Predictions of a model fitted to DFT for possibly hypothetical materials.

With ML-r2SCAN meta-GGA, we obtain for Pd4InAl3 (space group Imma) a plasma frequency of 6.53 eV. Calculations on tetragonal ThCa₂F₈ (space group P4₂/m) with ML-HSE06 hybrid DFT yield a predicted band gap of 9.15 eV. Calculations on substitutional lithium on the zinc site (Li_Zn) in orthorhombic zinc orthostannate (space group Imma) (in the growth that favours it most) with ML-r2SCAN with HSE06 band edges (remark: further charges may be stable) yield a formation energy with Fermi level in mid gap of 0.95 eV. With ML-HSE06 hybrid DFT, we obtain for cubic La₂FeO₄ (space group Fd3̄m) a predicted band gap of 2.73 eV. With ML-r2SCAN+rVV10 with HSE06 band edges, we obtain for Sr₃P₂O₈(0001) (R3̄m)/AlF₃(101̄4) (R3̄c) a valence offset (film less substrate) of 6.62 eV. Calculations on Ag(001) on MgF2(110) (rutile structure) with ML-r2SCAN+rVV10 (remark: this method failed a lab check) yield a work of separation of 0.52 J/m². Calculations on the Re(101̄0) (P6₃/mmc)/CaTa₄O₁₁(101̄2) (P6₃22) interface with ML-r2SCAN+rVV10 with HSE06 band edges (remark: this method failed a lab check) yield an electron barrier of 1.27 eV. Calculations on monoclinic O₈H₁₀K₂Sb₂Zn (space group C2/c) with ML-r2SCAN+rVV10 (remark: without LO-TO splitting) yield a highest zone-center phonon frequency of 3775 cm⁻¹.